Estimated by a model fitted to DFT

ML-estimated r2SCAN+rVV10 predicts that Mo<sub>2</sub>N(101) [I4<sub>1</sub>/amd] covered by Ta<sub>2</sub>Ni(211) [I4/mcm] has a work of separation per unit area of 5.81 J m-2.
ML-estimated r2SCAN+rVV10 predicts that Al(100) [Fm-3m] covered by Tb(0001) [P6<sub>3</sub>/mmc] has a work of separation per unit area of 2.72 J m-2.
ML-estimated r2SCAN+rVV10 gives Pm-3m FeCo(110) on Cmce Ga(111) a work of separation per unit area of 3.46 J m-2.
ML-estimated r2SCAN+rVV10 gives YSF(0001) [P6<sub>3</sub>/mmc] covered by MgO(100) [Fm-3m] a work of separation per unit area of 0.7 J m-2.
ML-estimated r2SCAN+rVV10 predicts that As<sub>2</sub>Te<sub>3</sub>(100) [C2/m] covered by Ta<sub>3</sub>AlC<sub>2</sub>(0001) [P6<sub>3</sub>/mmc] (remark: this method failed a lab check: work of separation) has a work of separation per unit area of 2.26 J m-2.
ML-estimated r2SCAN+rVV10 gives ScNbO<sub>4</sub>(110) [P2/c] covered by Pd<sub>2</sub>Si(10-10) [P-62m] (remark: this method failed a lab check: work of separation) a work of separation per unit area of 0.85 J m-2.
ML-estimated r2SCAN+rVV10 predicts that the Al-ended Ta<sub>2</sub>AlC(0001) (211 MAX structure)/Li(110) interface (remark: this method has passed no lab check, and failed one on pairs that react) has an interface separation energy of 1.94 J m-2.
ML-estimated r2SCAN+rVV10 gives Ni<sub>3</sub>S<sub>2</sub>(10-11) [R32] covered by YP(100) [Fm-3m] a work of separation per unit area of 1.79 J m-2.
ML-estimated r2SCAN+rVV10 predicts that ScTaO<sub>4</sub>(110) [P2/c] covered by LiTa<sub>3</sub>O<sub>8</sub>(110) [C2/c] has a work of separation per unit area of 0.95 J m-2.
ML-estimated r2SCAN+rVV10 gives NdB<sub>6</sub>(111) [Pm-3m] covered by LaPd<sub>3</sub>(111) [Pm-3m] a work of separation per unit area of 2.72 J m-2.
ML-estimated r2SCAN+rVV10 predicts that Pnma Ni2Si(100) on P21/m Zn3Mo2O9(001) (remark: this method failed a lab check: work of separation) has a work of separation per unit area of 1.54 J m-2.
ML-estimated r2SCAN+rVV10 gives Ga<sub>2</sub>Te<sub>5</sub>(121) [I4/m] covered by Sr<sub>2</sub>Nb<sub>5</sub>O<sub>9</sub>(001) [P4/mmm] (remark: this method failed a lab check: work of separation) a work of separation per unit area of 1.13 J m-2.
ML-estimated r2SCAN+rVV10 predicts that TiSe(10-10) [P6<sub>3</sub>/mmc] covered by ZrRu(110) [Pm-3m] has a work of separation per unit area of 2.29 J m-2.
ML-estimated r2SCAN+rVV10 predicts that InGaAs<sub>2</sub>(100) [P-4m2] [zincblende (110)] covered by Ti<sub>3</sub>Al(20-21) [P6<sub>3</sub>/mmc] (remark: this method failed a lab check: work of separation) has a work of separation per unit area of 2.43 J m-2.
ML-estimated r2SCAN+rVV10 gives the NbN(001) (rock salt structure)/Ca(001) interface (remark: this method has passed no lab check, and failed one on pairs that react) an interface separation energy of 1.35 J m-2.
ML-estimated r2SCAN+rVV10 gives LaRh<sub>2</sub>(110) [Fd-3m] covered by V<sub>6</sub>Si<sub>5</sub>(011) [Ibam] a work of separation per unit area of 3.73 J m-2.
ML-estimated r2SCAN+rVV10 predicts that Pm-3n W(111) on R3m GeTe(11-20) (remark: this method failed a lab check: work of separation) has a work of separation per unit area of 3.12 J m-2.
ML-estimated r2SCAN+rVV10 gives SrNb<sub>2</sub>O<sub>6</sub>(011) [P2<sub>1</sub>/c] covered by LaRh(010) [Cmcm] (remark: this method failed a lab check: work of separation) a work of separation per unit area of 1.18 J m-2.
ML-estimated r2SCAN+rVV10 gives LaN(100) [Fm-3m] covered by Mo<sub>2</sub>B(001) [I4/mcm] (remark: this method failed a lab check: work of separation) a work of separation per unit area of 3.68 J m-2.
ML-estimated r2SCAN+rVV10 gives the Y<sub>2</sub>Si<sub>2</sub>O<sub>7</sub>(111) (thortveitite structure)/V(110) interface (remark: this method failed a lab check: a work of adhesion's change between two substrates) an interface separation energy of 1.81 J m-2.
ML-estimated r2SCAN+rVV10 predicts that KMgH<sub>3</sub>(110) [Pm-3m] covered by LaRhO<sub>3</sub>(100) [Pnma] has a work of separation per unit area of 2.93 J m-2.
ML-estimated r2SCAN+rVV10 gives P63/mcm Nb5N6(0001) on P-3m1 Pr2O2S(0001) (remark: this method failed a lab check: work of separation) a work of separation per unit area of 1.45 J m-2.
ML-estimated r2SCAN+rVV10 gives Y<sub>2</sub>S<sub>3</sub>(10-1) [P2<sub>1</sub>/m] covered by NbAu<sub>2</sub>(10-10) [P6/mmm] (remark: this method failed a lab check: work of separation) a work of separation per unit area of 1.67 J m-2.
ML-estimated r2SCAN+rVV10 predicts that Co<sub>2</sub>AlSi<sub>2</sub>(01-11) [P-3m1] covered by PtCoO<sub>2</sub>(0001) [R-3m] has a work of separation per unit area of 5.26 J m-2.